ML-r2SCAN+rVV10 predicts that CaCu6Ge2 in P4/mmm has a heat of formation of -0.18 eV atom⁻¹.
ML-r2SCAN predicts that NdNi2P2 in I4/mmm has a heat of formation of -1.07 eV atom⁻¹.
ML-optB86b-vdW gives Zr4ON3 in Cmmm a heat of formation of -2.16 eV atom⁻¹.
ML-r2SCAN predicts that Sr2Mg4Zr3Ge in Pmm2 has a heat of formation of -0.09 eV atom⁻¹.
ML-HSE06 gives Sr2SnAlO6 in R-3 a heat of formation of -2.43 eV atom⁻¹.
ML-r2SCAN predicts that Ag2Zn2O3(O2) in P-4m2 has a heat of formation of -0.67 eV atom⁻¹.
ML-r2SCAN+rVV10 gives K2TaSbO6 in P21 a heat of formation of -2.37 eV atom⁻¹.
ML-r2SCAN predicts that Ta2TeO8 in C2/m has a heat of formation of -2.27 eV atom⁻¹.